Rough figures, taken from calculations and perturbed at random.

[approximate r²SCAN] The barrier to migration along the (1 1̄ 0) plane for Arᵢ migration in tetragonal SrTiO₃ (I4/mcm, q = 0) is about 0.8 eV.
[approximate HSE06 + SOC] The valence band offset E_v(Al₀.₂₅Ga₀.₇₅As) − E_v(AlAs₀.₉₃₇₅P₀.₀₆₂₅) for the Al₀.₂₅Ga₀.₇₅As–AlAs₀.₉₃₇₅P₀.₀₆₂₅ heterointerface, pseudomorphic on AlAs₀.₉₃₇₅P₀.₀₆₂₅(110) is 0.33 eV.
In the case of Cc Cu2SiS3(010) on F-43m AlSb(110), the conduction band offset E_c(Cu₂SiS₃) − E_c(AlSb) from approximate r2SCAN+rVV10 with HSE06 band edges is 0.75 eV.
The short answer is that the approximate HSE metastable (2-/3-) level relative to the valence band maximum for the Sr–Y complex (Sr(Hf)–Y(Hf)) in HfO₂ (Pca2₁) is about 1.77 eV.
With the approximate r²SCAN functional, the lowest obtained energy ΔE_min at 4.21 Å defect spacing and charge 0, measured from the closest-pair configuration for the F–N complex (F(O)–N(O)) in polar orthorhombic HfO₂ (Pca2₁) works out to 0.0 eV.
